Estimates, from a fitted model

ML-estimated energy gap [electron volts]
NaTi2F7 is 5.14
Na0.05K0.95ZnP is 1.73
NbCu3Se0.47S3.53 is 2.47
In2MgO6Ti is 3.64
Cd2GaLiSe4 is 2.43
Hf3Na4Te14 is 0.81
Ga4GeSe12Sn4 is 1.56
Ba2Pb0.95In0.05 is 0.36
MnCl1.85Al0.15 (P-3m1) is 4.52
Ta0.8Nb1.2FeO6 is 1.76
Cs2AgBiBr2.4I3.6 is 2.07
Ba3Cr2Mo0.97Co0.03O9 is 1.35
Cu2MnSe4Sr is 0.81
H3PbCCl3 is 3.77
CCo2O4 is 3.71
AgGaS3Zn is 2.70
V0.4Nb1.6O5 is 2.83
NaSnF3 is 4.31
PbMo0.58W0.42O4 is 3.55
BeCl2O2Sr2 is 5.81
NaNi3O6Sn2 is 2.10
Rb2AgInBr6 is 2.41
AgHgInSe3 (Cc) is 0.89
KZn2BCl1.8Br0.2O3 is 6.29